Output of a DFT surrogate for real and hypothetical materials.

Calculations on monoclinic Hg₂OTe (P2₁) with ML-HSE06 hybrid DFT yield an estimated direct band gap of 0.80 eV.

Calculations on a (101̄1)-oriented rhombohedral Sr₈AuN₄ surface (R3̄m) with ML-r2SCAN meta-GGA yield an azimuthally averaged tensile surface stress of 0.33 N/m.

With ML-r2SCAN meta-GGA, we obtain for LiTiO(NbO4) (I-4) a max. phonon frequency of 955 1/cm.

With ML-r2SCAN meta-GGA, we obtain for rhombohedral MgMn₃Tl₄ (R3̄m) a spin polarization of the current of 40 %.

Calculations on Ni2CoSe6 (C2/m) with ML-r2SCAN+rVV10 yield a N(E_F) of 0.288 per eV per atom.

Calculations on Y2RhRuO7 (Imma) (at 300 K) with ML-r2SCAN+U yield a median mean free path Λ of thermal energy carriers of 55 nm.

Calculations on orthorhombic RhTe₃ (Fddd) with ML-r2SCAN+rVV10 yield an E_form (SOC) of -0.28 eV per atom.

With ML-r2SCAN+rVV10 shifted to the HSE06 gap, we obtain for monoclinic Cs₂CeCl₂F₄ (C2/m) an Abbe number of 30.5.

With ML-r2SCAN meta-GGA, we obtain for SrOs3RhB4 (P-3m1) an atomisation energy per atom including spin-orbit effects of 6.39 eV per atom.

Calculations on tetragonal ordered Ta₀.₅Nb₀.₅Mn (P4/mmm) with ML-r2SCAN meta-GGA yield an Im ε_inter at ħω = 3 eV of 30.2.

Calculations on tetragonal Sc₂IrPt₃Sb₄ (P4̄m2) with ML-r2SCAN meta-GGA yield an Im ε_inter at ħω = 5 eV of 8.12.

Calculations on hexagonal Sc₂₀Sn₆Ru₃C₄ (P6₃/mmc) with ML-r2SCAN meta-GGA yield a volume scaling exponent of the magnetic moment of 2.55.